Surrogate-model predictions

## dihafnium silicide (101)/aluminum diboride (10-11) stack
estimated r2SCAN+rVV10 results
work of separation: 3.37 J/m^2

## Pm-3n Nb3Pt(110) on Pnnm Zr2Se(100)
estimated r2SCAN+rVV10 results
work of separation: 2.71 J/m^2

## cadmium(10-11)/MgPd(110) stack
estimated r2SCAN+rVV10 results
work of separation: 1.89 J/m^2

## terbium(0001)/VTc(110) stack
estimated r2SCAN+rVV10 results
work of separation: 3.58 J/m^2

## AgMg(110)/titanium monoboride (210) interface
estimated r2SCAN+rVV10 results
remark: this method has passed no lab check, and failed one on pairs that react
work of separation: 2.37 J/m^2

## aluminum(100)/MnPd(101) stack
estimated r2SCAN+rVV10 results
work of separation: 3.3 J/m^2

## yttrium sesquicarbide (100)/iridium(100) stack
estimated r2SCAN+rVV10 results
work of separation: 3.63 J/m^2

## tungsten disilicide (101)/barium carbonate (001) stack
estimated r2SCAN+rVV10 results
remark: this method failed a lab check: work of separation
work of separation: 0.38 J/m^2

## scandium digermanide (010)/Hf5Te4(110) stack
estimated r2SCAN+rVV10 results
work of separation: 1.61 J/m^2

## vanadium aluminum carbide (0001)/YRh2(111) stack
estimated r2SCAN+rVV10 results
work of separation: 3.52 J/m^2

## SrPd2(111)/Sb2Te(0001) stack
estimated r2SCAN+rVV10 results
work of separation: 1.32 J/m^2

## bcc tungsten(110)/Cs2Se3(010) stack
estimated r2SCAN+rVV10 results
remark: this method failed a lab check: work of separation
work of separation: 1.89 J/m^2

## thorium monoselenide (100)/tantalum monoboride (001) stack
estimated r2SCAN+rVV10 results
work of separation: 3.05 J/m^2

## protactinium(110)/tetragonal zirconia(101) stack
estimated r2SCAN+rVV10 results
remark: this method failed a lab check: work of separation
work of separation: 2.33 J/m^2

## lead(001)/Ta-terminated ditantalum boride (001) interface
estimated r2SCAN+rVV10 results
remark: this method has passed no lab check, and failed one on pairs that react
work of separation: 2.44 J/m^2

## P-3m1 PdTe2(0001) on P63/mmc Ta2GaC(0001)
estimated r2SCAN+rVV10 results
work of separation: 2.74 J/m^2

## thallium(0001)/Ti-terminated pentatitanium trisilicide (10−11) interface
estimated r2SCAN+rVV10 results
remark: this method has passed no lab check, and failed one on pairs that react
work of separation: 1.8 J/m^2

## P4/mmm CoPt(100) on C2/m CuAl(11-2)
estimated r2SCAN+rVV10 results
work of separation: 4.01 J/m^2

## iron palladium (001)/zinc thiogallate (100) stack
estimated r2SCAN+rVV10 results
remark: this method failed a lab check: work of separation
work of separation: 1.91 J/m^2

## Fm-3m Ag(110) on Pm-3m YZn(100)
estimated r2SCAN+rVV10 results
work of separation: 2.43 J/m^2

## Pm-3m TmMg(110) on Amm2 BaTiO3(100)
estimated r2SCAN+rVV10 results
remark: this method failed a lab check: work of separation
work of separation: 2.66 J/m^2

## Al3Sc(111)/lanthanum gallate (010) interface
estimated r2SCAN+rVV10 results
remark: this method failed a lab check: a work of adhesion's change between two substrates
work of separation: 2.62 J/m^2

## PtSn(10-10)/SrPd2(100) stack
estimated r2SCAN+rVV10 results
work of separation: 2.26 J/m^2

## copper(110)/uranyl fluoride (0001) stack
estimated r2SCAN+rVV10 results
remark: this method failed a lab check: work of separation
work of separation: 0.96 J/m^2